These calculated values have been blurred a little, so none is exact

alpha-Al2O3 [R-3c], C at a site normally held by O directly beside Zn on the Al sublattice by approximate HSE06 (remark: C_O–Zn_Al(-2) is lower with its parts further apart; C_O–Zn_Al(-3) has rearranged away from the named sites) -> transition level above valence band (-2/-3) 5.18 eV
h-BN, C on B's site next to a vacancy of N by approximate HSE06 (remark: C_B–v_N can rearrange into a lower defect) -> transition level above valence band (+1/0) 2.39 eV
monoclinic ZrO2, Ge_Zr-N_O complex by approximate HSE06 -> thermodynamic -1/-3 level above the valence band 3.97 eV
4H-SiC [P63mc], nearest-neighbour configuration of a vacancy on the Si sublattice and the Si vacancy by approximate HSE06 (remark: v_Si–v_Si(-3) can rearrange into a lower defect; the host may rearrange around v_Si–v_Si(-3); v_Si–v_Si(-4) can rearrange into a lower defect; v_Si–v_Si(-4) may not be converged) -> -3/-4 level relative to the VBM 2.73 eV
rhombohedral perovskite LaAlO3, Mg in place of one Al atom by approximate HSE06 -> transition level above valence band (+2/+1) 0.09 eV
crystalline InGaZnO4, with Ga and Zn ordered in rows, complex of Ga substituting for Zn and an empty In lattice site at nearest-neighbour separation by approximate HSE06 (remark: the host may rearrange around Ga_Zn–v_In(+1); Ga_Zn–v_In can rearrange into a lower defect) -> energy of the +1/-1 transition above the valence band top 0.49 eV
HfZrO4 [Pc], N substituting for O with Y on the Hf sublattice as its nearest neighbour, an ordered alloy by approximate HSE06 (remark: the host may rearrange around N_O–Y_Hf(+6); N_O–Y_Hf(+6) may not be converged; the host may rearrange around N_O–Y_Hf(+4); N_O–Y_Hf(+4) may not be converged) -> +6/+4 charge-state transition energy above the VBM 0.16 eV
fluorite CaF2, Y on Ca's site next to interstitial H by approximate HSE06 (remark: the host may rearrange around Y_Ca–H_i(-1)) -> ε(0/-1) referenced to the valence band edge 9.03 eV
diamond cubic Si [Fd-3m], As substituting for Si next to Zn replacing a Si atom by approximate HSE06 -> (0/-1) level measured from the valence band maximum 0.21 eV
β-Ga2O3, vacancy on the Ga site beside substitutional S on the O sublattice by approximate HSE06 (remark: S_O–v_Ga can rearrange into a lower defect) -> transition level above valence band (0/-1) 3.23 eV
ZrSiO4 [I41/amd], Al_Si-F_O pair by approximate HSE06 -> location of ε(0/-1) above the valence band edge 5.84 eV
hafnon, HfSiO4, N_O-V_O pair by approximate HSE06 -> +1/-1 ionization level above the VBM 3.51 eV